compound & method & remark & work of separation [J/m²] \\
\hline
Bi$_{2}$S$_{3}$(100) covered by WN(10$\bar{1}$0) & ML-r2SCAN+rVV10 & this method failed a lab check & 0.41 \\
BaSnO$_{3}$(100) covered by SrY$_{2}$O$_{4}$(001) & ML-r2SCAN+rVV10 & this method failed a lab check & 1.82 \\